{"formula": "KCdCl3 (potassium cadmium chloride)", "sg": "#221", "xc": "ML-r²SCAN", "energy separation ΔE to the next valence band [eV]": 0.001}